Approximate values: calculated results with some random noise added.

Applied to an interstitial Na atom at the Si<sub>0.5</sub>Ge<sub>0.5</sub>-on-Si(001) interface (1.69·10¹⁴ at./cm²) (remark: the alloy is an ordered stand-in), approximate DFT (r2SCAN) gives the solute segregation energy ΔE<sub>seg</sub> referenced to a bulk-like site in Si as about -0.24 eV.
Method: approximate hybrid DFT (HSE06); property: solute segregation energy ΔE<sub>seg</sub> referenced to a bulk-like site in Ge; structure: interstitial F at the Ge/Si(110) interface (1.59·10¹⁴ at./cm²); value: about 0.0 eV.
If approximate hybrid DFT (HSE06) is used for Ge on (001)-oriented Si<sub>0.25</sub>Ge<sub>0.75</sub> with S occupying Ge or Si lattice sites at the interface (1.59·10¹⁴ at./cm²) (remark: the alloy is an ordered stand-in), the resulting solute segregation energy ΔE<sub>seg</sub> referenced to a bulk-like site in Ge is -0.2 eV.
In the case of Al incorporated on Ge or Si sites at the boundary between the Ge layer and the underlying Si(001) (1.69·10¹⁴ at./cm²), the solute segregation energy ΔE<sub>seg</sub> referenced to a bulk-like site in Ge from approximate DFT (r2SCAN) is about 0.12 eV.
With the approximate hybrid DFT (HSE06) functional, the solute segregation energy ΔE<sub>seg</sub> referenced to a bulk-like site in Si for a substitutional Be impurity (Ge or Si site) at the Si<sub>0.5</sub>Ge<sub>0.5</sub>-on-Si(001) interface (1.69·10¹⁴ at./cm²) (remark: the alloy is an ordered stand-in) works out to about -0.6 eV.
The approximate hybrid DFT (HSE06) segregation energy from bulk In<sub>0.5</sub>Al<sub>0.5</sub>As for Mn substituting for Al, Ga or In at the In<sub>0.5</sub>Al<sub>0.5</sub>As/In<sub>0.5</sub>Ga<sub>0.5</sub>As(001) interface (1.44·10¹⁴ at./cm²) is -0.09 eV.
Evaluating the solute segregation energy ΔE<sub>seg</sub> referenced to a bulk-like site in Ge for Tl incorporated on Ge or Si sites at the boundary between the Ge layer and the underlying Si(110) (1.59·10¹⁴ at./cm²) with approximate hybrid DFT (HSE06) gives 0.0 eV.
The value we adopt for the approximate DFT (r2SCAN) solute segregation energy ΔE<sub>seg</sub> referenced to a bulk-like site in Ge of interstitial Na at the Ge/Si(110) interface (0.8·10¹⁴ at./cm²) is about 0.10 eV.
Applied to bismuth occupying germanium or silicon sites at the interface of silicon grown on (001)-oriented Si<sub>0.75</sub>Ge<sub>0.25</sub> (1.66·10¹⁴ at./cm²) (remark: the alloy is an ordered stand-in), approximate DFT (r2SCAN) gives the solute segregation energy ΔE<sub>seg</sub> referenced to a bulk-like site in Si as -0.02 eV.
With approximate DFT (r2SCAN), the segregation energy from bulk GaAs for Be_Ga or Be_In at the In<sub>0.25</sub>Ga<sub>0.75</sub>As/GaAs(001) interface (0.78·10¹⁴ at./cm²) is -0.1 eV.
Applied to a substitutional P impurity (Ge or Si site) at the Si<sub>0.5</sub>Ge<sub>0.5</sub>-on-Si(001) interface (1.69·10¹⁴ at./cm²) (remark: the alloy is an ordered stand-in), approximate hybrid DFT (HSE06) gives the solute segregation energy ΔE<sub>seg</sub> referenced to a bulk-like site in Si as -0.06 eV.
Note on Mg in place of Al or Ga at the interface of AlAs on GaAs(001) (1.56×10¹⁴ per cm²): segregation energy from bulk GaAs with approximate DFT (r2SCAN) is -0.02 eV.
